Surrogate-model predictions

## Fm3̄m BaF₂(111) with a Fm3̄m YSb(100) overlayer
ML-predicted r²SCAN+rVV10 results
remark: this method failed a lab check: work of separation
ideal work of separation (W_sep): 0.7 J m⁻²

## C2/c Y₂GeO₅(110) with a P2₁3 RuSi(100) overlayer
ML-predicted r²SCAN+rVV10 results
ideal work of separation (W_sep): 1.6 J m⁻²

## I4/mcm CoSn₂(100) with a P6/mmm LaCu₂(0001) overlayer
ML-predicted r²SCAN+rVV10 results
ideal work of separation (W_sep): 2.1 J m⁻²

## P63/mcm Nb5N6(10-12) on Pmc21 AlInN2(110) [wurtzite (10-10)]
ML-predicted r²SCAN+rVV10 results
remark: this method failed a lab check: work of separation
ideal work of separation (W_sep): 2 J m⁻²

## Fm3̄m Th(111) with a P2₁2₁2 Pd₇Se₄(110) overlayer
ML-predicted r²SCAN+rVV10 results
ideal work of separation (W_sep): 3.4 J m⁻²

## P4/nmm PbClF(001) with a C2/c V₂Se₉(110) overlayer
ML-predicted r²SCAN+rVV10 results
ideal work of separation (W_sep): 0.2 J m⁻²

## I4/mmm TiH₂(112) with a Pm3̄m TiRe(110) overlayer
ML-predicted r²SCAN+rVV10 results
ideal work of separation (W_sep): 4.1 J m⁻²

## Pnma LaInO₃(001) with a R32 Ni₃S₂(011̄2) overlayer
ML-predicted r²SCAN+rVV10 results
remark: this method failed a lab check: work of separation
ideal work of separation (W_sep): 1.3 J m⁻²

## I4/mcm Fe₂B(101) with an I4/mcm TiSb₂(101) overlayer
ML-predicted r²SCAN+rVV10 results
ideal work of separation (W_sep): 2.8 J m⁻²

## R3̄m Sr₂NI(0001) with a C2/m Ni₃Sn₄(100) overlayer
ML-predicted r²SCAN+rVV10 results
remark: this method failed a lab check: work of separation
ideal work of separation (W_sep): 0.6 J m⁻²

## P6₃/mmc Ta₃AlC₂(0001) with a P6₃/mmc Sm(0001) overlayer
ML-predicted r²SCAN+rVV10 results
ideal work of separation (W_sep): 3.5 J m⁻²

## Li(110) in contact with NbC(110)
ML-predicted r²SCAN+rVV10 results
remark: this method has passed no lab check, and failed one on pairs that react
separation work: 2.8 J m⁻²

## I4/mcm Mo₂B(211) with an I4₁md NbP(103) overlayer
ML-predicted r²SCAN+rVV10 results
ideal work of separation (W_sep): 3.8 J m⁻²

## Cmce Ga(111) on Fm-3m Co(111)
ML-predicted r²SCAN+rVV10 results
ideal work of separation (W_sep): 3.2 J m⁻²

## R-3m Bi(0001) on R-3m MoB2(10-14)
ML-predicted r²SCAN+rVV10 results
ideal work of separation (W_sep): 1.1 J m⁻²

## Cmc2₁ Bi₂GeO₅(100) with an I4₁/amd TiO₂(101) overlayer
ML-predicted r²SCAN+rVV10 results
ideal work of separation (W_sep): 0.9 J m⁻²

## Fm3̄m ZrO₂(111) with a R3̄ YI₃(0001) overlayer
ML-predicted r²SCAN+rVV10 results
ideal work of separation (W_sep): 0.3 J m⁻²

## I4̄ ZnGa₂Se₄(100) with a Fd3̄m YIr₂(100) overlayer
ML-predicted r²SCAN+rVV10 results
remark: this method failed a lab check: work of separation
ideal work of separation (W_sep): 1.8 J m⁻²

## Pm-3m YPd3(110) on Pnma YScO3(001)
ML-predicted r²SCAN+rVV10 results
remark: this method failed a lab check: work of separation
ideal work of separation (W_sep): 2.1 J m⁻²

## I4/mcm Fe₂B(001) with a P6/mmm SrAg₅(101̄0) overlayer
ML-predicted r²SCAN+rVV10 results
ideal work of separation (W_sep): 2.2 J m⁻²

## Fm3̄m TiC(100) with a R3̄m MoB₂(101̄4) overlayer
ML-predicted r²SCAN+rVV10 results
ideal work of separation (W_sep): 2.9 J m⁻²

## Pm3̄m BaMoO₃(100) with a P6₃/mmc Tc(0001) overlayer
ML-predicted r²SCAN+rVV10 results
ideal work of separation (W_sep): 2.8 J m⁻²

## F4̄3m LiAlSi(100) with an Ima2 Ba₂In₂O₅(100) overlayer
ML-predicted r²SCAN+rVV10 results
ideal work of separation (W_sep): 4.5 J m⁻²

## Fd3̄m MgCu₂(111) with a P6₃/mcm Y₅Si₃(0001) overlayer
ML-predicted r²SCAN+rVV10 results
ideal work of separation (W_sep): 3 J m⁻²

## P6₃/mmc V₂GaC(0001) with a Fd3̄m LaNi₂(100) overlayer
ML-predicted r²SCAN+rVV10 results
ideal work of separation (W_sep): 3.7 J m⁻²

## Pm3̄m PrB₆(111) with a P6₃/mmc Hf₃Al₃C₅(0001) overlayer
ML-predicted r²SCAN+rVV10 results
ideal work of separation (W_sep): 2.5 J m⁻²

## I4₁/amd LuPO₄(100) with an Immm Ti₃B₄(001) overlayer
ML-predicted r²SCAN+rVV10 results
remark: this method failed a lab check: work of separation
ideal work of separation (W_sep): 1.2 J m⁻²

## Pm3̄m LaSn₃(110) with a P6/mmm ZrB₂(101̄1) overlayer
ML-predicted r²SCAN+rVV10 results
ideal work of separation (W_sep): 1.8 J m⁻²

## Pnma PdSi(101) with an I4/m Nb₂₁S₈(100) overlayer
ML-predicted r²SCAN+rVV10 results
ideal work of separation (W_sep): 2.9 J m⁻²

## Fd3̄m C(100) with a P6₃/mmc BaAgSb(101̄0) overlayer
ML-predicted r²SCAN+rVV10 results
ideal work of separation (W_sep): 1.1 J m⁻²

## P4/nmm AgLaOS(102) with a Fm3̄m Ba₂MgWO₆(100) overlayer
ML-predicted r²SCAN+rVV10 results
ideal work of separation (W_sep): 1.4 J m⁻²

## Fmmm Rb₂P₃(111) with a P3̄m1 SnSe₂(0001) overlayer
ML-predicted r²SCAN+rVV10 results
ideal work of separation (W_sep): 0.6 J m⁻²